Surrogate-model predictions for materials that may not exist.

Calculations on ML antimonene in contact with Ir(100) with ML-r²SCAN+rVV10 with HSE06 band edges (remark: this method failed a lab check) yield an electron barrier of 1.00 eV. Calculations on largely disordered Sr on an a-Al$_{2}$O$_{3}$ substrate with ML-r2SCAN (remark: a learned potential made the glass; this method failed a lab check) yield an effective work function of 3.17 eV. With ML-HSE06 + SOC, we obtain for In0.5Al0.25Ga0.25As/In0.6875Al0.25Ga0.0625As0.9375Sb0.0625 on InAs(001) (remark: this method failed a lab check) an electron barrier from the first layer into the second of -0.04 eV. Calculations on W-doped Al at 850 K with ML-r2SCAN yield a free energy of segregation to grain boundaries of -0.35 eV. With ML-HSE06, we obtain for monoclinic Na$_{3}$GaSiO$_{7}$C [P2$_{1}$/m] a predicted band gap of 5.66 eV. Calculations on K2ZrGeTe4 [P2/m] with ML-r²SCAN+rVV10 yield a formation energy of -0.92 eV/atom. With ML-r²SCAN with HSE06's shift, we obtain for amorphous Hf62La21Ti11Al6 oxide (remark: a learned potential made the glass; this method failed a lab check) a predicted Tauc gap of 4.53 eV. Calculations on monoclinic GaSr$_{2}$GeP [P2$_{1}$/m] with ML-r2SCAN yield a mean lattice thermal conductivity with one isotope of each element at 300 K by the Boltzmann equation in r2SCAN of 2.45 W/(m K). With ML-r2SCAN, we obtain for amorphous Si$_{0.69}$Mg$_{0.31}$O$_{1.69}$ (remark: a learned potential made the glass) a predicted gap with tail states of 4.39 eV. Calculations on a GaAs/Al$_{0.4375}$Ga$_{0.5625}$As$_{0.75}$Sb$_{0.25}$ heterostructure, coherently strained to (110)-oriented Ge with ML-HSE06 + SOC (remark: this method failed a lab check) yield a hole barrier from the first layer into the second of -0.19 eV. With an ML model of a dielectric-dependent hybrid + SOC, we obtain for KNbO3/PbZr0.25Sn0.75O3 on PrScO3(001) (remark: this method failed a lab check) a hole barrier from the first layer into the second of -0.42 eV. With ML-r2SCAN, we obtain for trigonal HfPr$_{4}$SiP$_{4}$F$_{8}$ [P$\bar{3}$m1] an electronic permittivity of 7.23. Calculations on Pt3Ga on InAlAs2(110) with ML-r2SCAN yield an interface energy of 0.18 J/m². Calculations on YIr$_{2}$ on top of F-terminated diamond(111) with ML-r2SCAN yield an interface energy of -3.99 J/m². Calculations on a vacant Te site in rhombohedral SrMg$_{2}$Te$_{4}$Mo [R$\bar{3}$m] (at the allowed chemical potentials that minimize its formation energy) with ML-r²SCAN+rVV10 with HSE06 band edges (remark: further charges may be stable) yield a formation energy with Fermi level in mid gap of 2.42 eV. Calculations on amorphous Sb9As7Se58Te26 with an ML model of a learned potential yield a density of 4.92 g/cm³.